Machine-learning estimates, not calculations

θ-Al2O3 (space group C2/m), S replacing an O atom paired with Ta on the Al site; surrogate HSE06 (remark: shallow levels aren't counted); -1/-2 charge-state transition energy above the VBM 6.37 eV